Estimated by a model fitted to DFT

rutile TiO2, complex of a H interstitial and a N interstitial by surrogate DFT-HSE06 => pairing energy (neutral defects, energy released on pairing) 1.56 eV
ZnSe, complex of Se-site C and a C interstitial by ML-predicted DFT-HSE06 => pairing energy (neutral defects, energy released on pairing) 3.68 eV
GaN, complex of N-site Cl and an O interstitial by surrogate DFT-HSE06 => pairing energy (neutral defects, energy released on pairing) 3.36 eV
BAs in F-43m, vacancy-assisted diffusion of substitutional Mo on B sites, zinc-blende, singly positive by ML-estimated DFT-r2SCAN => migration barrier 3.72 eV